| Crystal | Space group | System | Theory | Remark | Formation energy with the Fermi level at midgap [eV] |
|---|---|---|---|---|---|
| RhSbAs | P2_1/c, #14 | As-site Si, in the growth that favours it most | ML-r2SCAN with HSE06 band edges | further charges may be stable | 0.7 |